Estimates, from a fitted model

Typical value at room temperature, ML-estimated bulk modulus of EuAl0.0096Ga0.3104Ag3: 55 GPa
Typical value at room temperature, ML-estimated thermal conductivity of MgSiS0.16N1.84Yb0.02O0.03: 0.058 W/(cm K)
Typical value at room temperature, ML-estimated microhardness of Ga2Nb: 5.6 GPa
Typical value at room temperature, ML-estimated formation enthalpy of Sn2N5: 0.32 eV/atom
Typical value at room temperature, ML-estimated band gap of BBi: 0.74 electronvolts
Typical value at room temperature, ML-estimated polycrystalline Young's modulus of CrSeO4: 113 GPa
Typical value at room temperature, ML-estimated thermal conductivity of AlHf3NaO8: 0.0261 W/(cm K)
Typical value at room temperature, ML-estimated linear thermal expansion coefficient of BaF4 [I-43m, no. 217]: 20.8 ×10⁻⁶ K⁻¹
Typical value at room temperature, ML-estimated band gap of Y0.05La2.95InGe0.5S7: 2.7 electronvolts
Typical value at room temperature, ML-estimated thermal conductivity of SrKI3 [Cmcm, no. 63]: 0.00493 W/(cm K)
Typical value at room temperature, ML-estimated bulk modulus of CsBaF3: 34 GPa
Typical value at room temperature, ML-estimated index n of K2BaCl4(H2O)2: 1.57
Typical value at room temperature, ML-estimated Debye temperature of Ba0.92Ni4Sb6Sn6 (Im-3, no. 204): 280 K
Typical value at room temperature, ML-estimated elastic constant C11 of Li0.99Fe0.28Ni0.72O2: 208 GPa
Typical value at room temperature, ML-estimated formation enthalpy of Mn2Yb: 0.00 eV/atom
Typical value at room temperature, ML-estimated formation enthalpy of Al3Ce5: -0.41 eV/atom